formula & space group & case & functional & remark & result \\
\hline
SrNiSb6 & P4/mmm & - & ML-r²SCAN & - & largest intraband plasma frequency 4.1 eV \\
TlPdClF6 & Pnma & at 300 K & ML-r²SCAN & - & c-axis lattice thermal conductivity 1.1 W/m-K \\
Rh$_3$InMg$_2$CaBa$_2$ & I2$_1$2$_1$2$_1$ & - & ML-r²SCAN & - & elastic stiffness constant C$_{12}$ 36 GPa \\
Au$_2$Pt$_7$ & P$\bar{3}$1m & - & ML-r²SCAN & - & imaginary part of the interband dielectric function at 1 eV 49 \\
C$_{17}$H$_{10}$N$_4$O$_5$ & C2/c & - & ML-r²SCAN+SOC & - & band gap E$_g$ including spin-orbit coupling (r2SCAN) 2.0 eV \\
NbCu$_2$KSe$_4$ & Ama2 & tungsten dopant on a niobium site & ML-HSE & further charges may be stable & (0/-1) CTL below the CBM 0.2 eV \\
ZnMgLa$_4$ & P4/mmm & - & ML-r²SCAN & - & Ranganathan–Ostoja-Starzewski anisotropy index 1.3 \\
Pt$_4$BaSi$_6$ & P$\bar{6}$m2 & - & ML-r²SCAN & - & CIELAB lightness L* 76 \\
MoGd$_2$Ba$_3$O$_9$ & P6$_3$cm & - & ML-r²SCAN & - & predicted dE_g/d ln V 2.7 eV \\
HfMg3Zr2Zn6 & P-3m1 & - & ML-r²SCAN & - & imaginary part of the interband dielectric function at 3 eV 17 \\
NbAu$_3$Te$_4$ & P$\bar{4}$3m & - & ML-r²SCAN+rVV10 & - & phonon contribution to the Helmholtz free energy (T = 50 K) 19 meV/atom \\
LuBa$_2$Cl$_7$ & P2$_1$/c & - & ML-r²SCAN+rVV10 & - & predicted dE_g/d ln V 0.8 eV \\
SnMo3Se4S4 & P3m1 & at 300 K & ML-r²SCAN+rVV10 & - & median heat-carrier MFP 123 nm \\
BiAg6Cu6 & Immm & - & ML-r²SCAN & - & imaginary part of the interband dielectric function at 1.25 eV 34 \\
IrMg$_4$ & P2$_1$/m & - & ML-r²SCAN+rVV10 & - & maximum on-site magnetic moment 0.14 μB \\
La8Pt2Sn & C2/m & - & ML-r²SCAN & - & total DOS at the Fermi energy 0.9 per eV per atom \\